Surrogate-model predictions for real and hypothetical materials (not calculations):

According to ML-HSE06 with spin–orbit coupling, a gallium antimonide/Si1−xGex (x = 0.8125) heterostructure (substrate: GaAs(110)) (remark: this method failed a lab check) has a conduction band lineup (Si0.1875Ge0.8125 measured from GaSb) of 0.11 eV.
According to ML-r2SCAN+D3, As13Si24Se63 glass (remark: a learned potential made the glass) has a ΔE_form of -0.29 eV per atom.
At the ML-r2SCAN+rVV10 with HSE06 band edges level, antisite Hg on the Cd sublattice in ordered Cd0.25Hg0.75S [P-43m, no. 215] (in the growth environment that most promotes this defect) (remark: further charges may be stable) shows a defect formation energy at mid-gap of 0.00 eV.
At the ML-r2SCAN level, Te and Ce on each other's sites in Ce3Te [P42/n] (charge: 0) shows a formation energy of a pair of neighbouring anti-site defects of 2.58 eV.
At the ML model of the study of adsorption in HSE06 (starting from r2SCAN's structures) level, a Ge2 Ni2 Sm1(103) slab [I4/mmm, no. 139] shows an adsorption energy E_ads of H at the HSE06 level of -0.12 eV.
According to ML-r2SCAN+U, Be8 Cd4 La6 O15 [C2, no. 5] has a B0 of 118 GPa.
According to ML-r2SCAN, an Al1 Cs2 Ga1 S1 Te3(111) slab [C2/c, no. 15] has an ionization potential of 4.49 eV.
According to ML-r2SCAN+rVV10 with HSE06 band edges, a lithium iodide (100) (Fm-3m)/strontium pyroniobate (010) (Cmc2_1) stack has a valence band lineup (LiI measured from Sr2Nb2O7) of 2.19 eV.
At the ML-r2SCAN level, Al0.39B0.38Si0.23O1.497N0.079 glass (remark: a learned potential made the glass) shows a static dielectric constant ε0 of 5.23.
According to ML-HSE06, a substitutional N impurity at the O site in Cs1 O12 Se2 Ta3 [P-3m1, no. 164] (remark: further charges may be stable) has a (+/0) thermodynamic transition level above the valence band edge of 1.34 eV.
According to ML-HSE06 with spin–orbit coupling, an In0.125Al0.875As0.6875Sb0.3125/Si1−xGex (x = 0.65625) heterostructure (substrate: Si0.75Ge0.25(110)) (remark: this method failed a lab check) has a valence band lineup (In0.125Al0.875As0.6875Sb0.3125 measured from Si0.34375Ge0.65625) of -0.11 eV.
According to ML-r2SCAN+rVV10, P4mm BaTiO3(100) on P-4m2 Si3Ge(112) [diamond structure (110)] (remark: this method failed a lab check) has an interface separation energy of 1.50 J m⁻².
According to ML-r2SCAN, an Ac3 Se2 Zn1(103) slab [Immm, no. 71] has a surface energy σ of 0.58 J m⁻².
At the ML-HSE06 level, Mo4 Na2 O17 Pu1 Ru1 [Pban, no. 50] shows an estimated band gap of 2.18 eV.
At the ML-r2SCAN+rVV10 level, Rb2Mg3Te2O3 [P63/m] shows an estimated band gap of 1.15 eV.
At the ML-r2SCAN+rVV10 level, Si0.51Ga0.27Al0.12Ti0.1O1.313N0.328 glass (remark: a learned potential made the glass) shows a mass density of 3.28 g/cc.
At the ML-r2SCAN+rVV10 with HSE06 band edges level, chromium nitride (100) (Fm-3m) contacted by AlTi4N3 (0001) (P6_3/mmc) (remark: this method failed a lab check) shows an electron injection barrier of 0.32 eV.
At the ML-r2SCAN+rVV10 with HSE06 band edges level, R-3c AlF3(10-14) on F-43m LuNiSb(110) shows a valence band lineup (AlF3 measured from LuNiSb) of -7.25 eV.
At the ML-r2SCAN level, Bi1 Cu1 Pt1 Se3 [P2_12_12_1, no. 19] shows an average LTC at 300 K excluding isotope scattering, from r2SCAN Boltzmann transport calculations of 1.80 W m-1 K-1.
According to ML-r2SCAN, the interchange of one Al atom and one Sm atom in AlScSm [I4/mmm] (charge: 0) has a formation energy of a pair of neighbouring anti-site defects of 2.09 eV.
According to ML-r2SCAN, the interface between BeSi3 and a-ZrO2 (remark: a learned potential made the glass; this method failed a lab check) has an effective workfunction Φ_eff of 3.74 eV.
At the ML-r2SCAN level, a Cs1 H1 O1(210) slab [Pnma, no. 62] shows an ionization potential of 4.13 eV.
According to ML-r2SCAN+rVV10, W21As11Se57S11 glass (remark: a learned potential made the glass) has a Young's modulus (Y) of 28.2 GPa.
According to ML-r2SCAN, a neutral missing Si atom in Pt1 Si1 [Pnma, no. 62] (Si-rich) has a formation energy E_f of 0.57 eV.